Neural-network predictions for real and hypothetical materials (not simulated directly):

compound & space group & method & remark & result \\
\hline
SmTiO3Cl & C2/m, No. 12 & ML-r2SCAN & - & energy of formation -3.39 eV per atom \\
a-HfO2–TiLu interface & - & ML-r2SCAN & a learned potential made the glass & unrelaxed work of separation 4.10 J/m² \\
ErFe2In2C & P4/mmm & ML-r2SCAN & - & resistivity at 300 K 47 μΩ cm \\
hafnium titanium vanadium oxide (Hf2Ti2V2O13) & Cmm2, No. 35 & ML-r2SCAN & - & energy of formation -3.13 eV per atom \\